ML estimates for possibly hypothetical materials (not simulated directly):

ordered Mg2.5Hg4.5MnSe2S6 in P-43m, No. 215 | ML-r²SCAN+rVV10 (remark: without LO-TO splitting) | highest optical phonon frequency at Γ: 342 cm⁻¹
Cd2In2Te5 in P-3m1, No. 164 | ML-r²SCAN+rVV10 (remark: without LO-TO splitting) | highest optical phonon frequency at Γ: 185 cm⁻¹